Estimates from a network trained on simulations for materials that may not exist (not calculations)

When Hf₆ZnSn₂ in P-62m is calculated with ML-DFT-r2SCAN, the ε″(633 nm) is 22.1.

We ran ML-DFT-r2SCAN on Y₃Rh₃Cu in Cmcm and found that its ε″(633 nm) is 20.4.

We ran ML-DFT-r2SCAN on La₂Ga₂Al in P4/mbm and found that its ε″(633 nm) is 25.4.

When MgScCu₂ in R-3m is calculated with ML-DFT-r2SCAN, the ε″(633 nm) is 8.7.

We ran ML-DFT-r2SCAN on MgPtCl5 in P4/mmm and found that its ε″(633 nm) is 1.5.

We ran ML-DFT-r2SCAN on Hf₄Ru₇Ge₆ in Im-3m and found that its ε″(633 nm) is 27.4.

When SmOs₂Si₂ in I4/mmm is calculated with ML-DFT-r2SCAN, the ε″(633 nm) is 8.9.

We ran ML-DFT-r2SCAN on Y2Fe4GeSi3 in Pm and found that its ε″(633 nm) is 16.9.

We ran ML-DFT-r2SCAN on Ti6Nb2NiP5 in Pm and found that its ε″(633 nm) is 21.2.

When La₄ZnIn₅ in P4/mmm is calculated with ML-DFT-r2SCAN, the ε″(633 nm) is 23.1.

We ran ML-DFT-r2SCAN on Y₂Pt₁₂P₇ in P-6 and found that its ε″(633 nm) is 15.6.

When Gd₃InFeCo₃O₄ in P-6m2 is calculated with ML-DFT-r2SCAN, the ε″(633 nm) is 10.4.

When Ca₂Be₁₆Si in I4mm is calculated with ML-DFT-r2SCAN, the ε″(633 nm) is 20.1.

We ran ML-r2SCAN+rVV10 on FeGe₃Te₄ in Pm and found that its ε″(633 nm) is 29.1.

We ran ML-DFT-r2SCAN on Zr₃Sn in Pm-3n and found that its ε″(633 nm) is 19.6.

When La6AlTe3S2 in R3m is calculated with ML-r2SCAN+rVV10, the ε″(633 nm) is 5.3.

When SrMg₃Pt in P2₁/m is calculated with ML-DFT-r2SCAN, the ε″(633 nm) is 10.9.

When Mo₂P₃ in Cm is calculated with ML-DFT-r2SCAN, the ε″(633 nm) is 16.0.

When Fe₃InN in Pm-3m is calculated with ML-DFT-r2SCAN, the ε″(633 nm) is 16.5.

When CaSrZn in I4mm is calculated with ML-DFT-r2SCAN, the ε″(633 nm) is 7.1.

When Ca₃Pt₇Au₂ in R-3m is calculated with ML-DFT-r2SCAN, the ε″(633 nm) is 22.3.

We ran ML-DFT-r2SCAN on Ta₄NiGe in P4/mcc and found that its ε″(633 nm) is 25.2.

When Al₅Si in P-62m is calculated with ML-DFT-r2SCAN, the ε″(633 nm) is 24.0.

When IrPd₂Ge₈ in C2/m is calculated with ML-DFT-r2SCAN, the ε″(633 nm) is 27.1.